Approximate values from a learned model (not calculations)

Calculations on a niobium substitutional on molybdenum in monoclinic Sr7Mo4O19 (C2/m) with an ML model of the study of a defect (r2SCAN, against HSE06's band edges) (remark: further charges may be stable) yield a ΔE_f of the defect at midgap under optimal growth conditions for its formation of 1.17 eV. With an ML model of the study of a defect (r2SCAN+rVV10, against HSE06's band edges), we obtain for hydrogen in an interstitial position in trigonal Tl6TeS2 (P31m) (remark: further charges may be stable) a ΔE_f of the defect at midgap under optimal growth conditions for its formation of 1.18 eV. Calculations on an aluminum substitutional on zinc in monoclinic Ba2ZnSi2O7 (C2/c) (in the growth that favours it most) with ML-r2SCAN with HSE06 band edges (remark: further charges may be stable) yield a formation energy with the Fermi level at midgap of -0.73 eV. Calculations on a zinc monovacancy in cubic ZnSe (F-43m) (in the growth that favours it most) with ML-r2SCAN+rVV10 with HSE06 band edges (remark: further charges may be stable) yield a formation energy with the Fermi level at midgap of 1.01 eV. Calculations on a nitrogen substitutional on oxygen in monoclinic MgB2O4 (P21) with an ML model of the study of a defect (r2SCAN, against HSE06's band edges) (remark: further charges may be stable) yield a ΔE_f of the defect at midgap under optimal growth conditions for its formation of 1.11 eV. Calculations on a nitrogen substitutional on antimony in orthorhombic RhSbS3 (Pnma) (in the growth that favours it most) with ML-r2SCAN with HSE06 band edges (remark: further charges may be stable) yield a formation energy with the Fermi level at midgap of 3.04 eV. Calculations on a sulfur-on-beryllium antisite in tetragonal Mg4BeS5 (I-4m2) (in the growth that favours it most) with ML-r2SCAN with HSE06 band edges (remark: further charges may be stable) yield a formation energy with the Fermi level at midgap of 1.76 eV. Calculations on a platinum substitutional on copper in orthorhombic Cu2SnTeS2 (Imm2) with an ML model of the study of a defect (r2SCAN, against HSE06's band edges) (remark: further charges may be stable) yield a ΔE_f of the defect at midgap under optimal growth conditions for its formation of 1.92 eV. With an ML model of the study of a defect (r2SCAN, against HSE06's band edges), we obtain for Cu on Al's site in SrAl4O7 (C2/c) (remark: further charges may be stable) a ΔE_f of the defect at midgap under optimal growth conditions for its formation of 1.10 eV. Calculations on a chromium substitutional on gallium in cubic ordered In0.125Ga0.875As (F-43m) (in the growth that favours it most) with ML-r2SCAN with HSE06 band edges (remark: further charges may be stable) yield a formation energy with the Fermi level at midgap of 1.20 eV. Calculations on a bismuth monovacancy in rhombohedral Bi2CdS4 (R-3m) (in the growth that favours it most) with ML-r2SCAN with HSE06 band edges (remark: further charges may be stable) yield a formation energy with the Fermi level at midgap of 1.05 eV. With an ML model of the study of a defect (r2SCAN, against HSE06's band edges), we obtain for a copper substitutional on manganese in hexagonal MnAs2O6 (P63/mcm) (remark: further charges may be stable) a ΔE_f of the defect at midgap under optimal growth conditions for its formation of 0.76 eV.